Estimates from a network trained on simulations (not calculations)

amorphous Hf85Sr15 oxynitride with 20% N
functional: ML-r²SCAN
remark: a learned potential made the glass
εs: 19.5

NaYS2(10-11) [R-3m]/NaScO2(0001) [R-3m] stack
functional: ML-r2SCAN+rVV10 with HSE06 band edges
hole barrier from NaYS2 into NaScO2: -0.15 eV